In2AsP–a-Nd0.5Ti0.5O1.07N0.46 interface
functional: ML-r2SCAN with hybrid band edges
remark: a learned potential made the glass; this method failed a lab check; 4f levels left out
electron barrier: 1.98 eV

InAlAs2–a-Dy2Ba2O5 interface
functional: ML-r2SCAN with hybrid band edges
remark: a learned potential made the glass; this method failed a lab check; 4f levels left out
electron barrier: 1.30 eV

4H-SiC–a-Y0.7Mg0.3O1.35 interface
functional: ML-r2SCAN with hybrid band edges
remark: a learned potential made the glass; this method failed a lab check
electron barrier: -0.01 eV

amorphous Y0.9Si0.1O1.33N0.15 on GaAs
functional: ML-r2SCAN with hybrid band edges
remark: a learned potential made the glass; this method failed a lab check
electron barrier: 1.83 eV

GaN–a-Hf0.6Tb0.4O1.8 interface
functional: ML-r2SCAN with hybrid band edges
remark: a learned potential made the glass; this method failed a lab check; 4f levels left out
electron barrier: 1.74 eV

4H-SiC–a-Sm0.7Ta0.3O1.8 interface
functional: ML-r2SCAN with hybrid band edges
remark: a learned potential made the glass; this method failed a lab check; 4f levels left out
electron barrier: 0.19 eV

SiGe–a-GeO2 interface
functional: ML-r2SCAN with hybrid band edges
remark: a learned potential made the glass; this method failed a lab check
electron barrier: 0.92 eV

4H-SiC–a-Dy0.9Nb0.1O1.6 interface
functional: ML-r2SCAN with hybrid band edges
remark: a learned potential made the glass; this method failed a lab check; 4f levels left out
electron barrier: -0.11 eV

GaN–a-ScN interface
functional: ML-r2SCAN with hybrid band edges
remark: a learned potential made the glass; this method failed a lab check
electron barrier: 0.23 eV

AlGaAs2–a-Si0.7Zr0.3O2 interface
functional: ML-r2SCAN with hybrid band edges
remark: a learned potential made the glass; this method failed a lab check
electron barrier: 2.09 eV

amorphous Y0.8Si0.2O1.6 on GaN
functional: ML-r2SCAN with hybrid band edges
remark: a learned potential made the glass; this method failed a lab check
electron barrier: 1.99 eV

GaN–a-Hf0.7Lu0.3O1.35N0.34 interface
functional: ML-r2SCAN with hybrid band edges
remark: a learned potential made the glass; this method failed a lab check
electron barrier: 1.33 eV